Estimates, from a fitted model

Each compound, then its ML-estimated band gap [electron volts]
NaBa2Rb3S5: 2.76
SnSbO2Br0.2I0.8: 2.11
Lu2Si1.94Ge0.06O7: 7.08
SiTe1.6S0.4: 1.73
RbNdC2O6: 5.76
SnSc2Mg3Se8: 1.60
Mo3K2S3O16: 2.97
BiNdSSeO: 0.57
AgScSiSe4: 1.72
Zn0.94Fe0.06Se: 2.60
KV1.96P0.04I3O13: 2.27
BISe: 2.81
TaNaSe3: 0.95
Cs0.15Rb0.85I: 5.69
Cr4BHCl8O28: 3.16
Al0.05Bi2.95FO4 (C2/c): 3.06
Tl3Li8Se6 (No. 12): 1.82
Ca4OI6: 5.17
AsCsSe3: 1.74
Na0.99Tl0.01Se (No. 194): 1.51
Gd2ZnSe4: 2.00
BiAsS4: 1.49
Al0.64In0.13Ni0.0345Ga0.1955N: 3.81
Ca2NiOsS6: 0.38
Cu3NbS3.54Se0.46: 2.47
Ag2GeK2Te4: 1.12
RuSe1.9S0.1: 0.91
ZrSiTe3 (No. 162): 0.60
GdCI2O (No. 63): 2.88
VGdSe4 (No. 141): 0.95
SrTi0.3Zr0.7O3: 3.75
Ti2Ca3S5F4: 1.60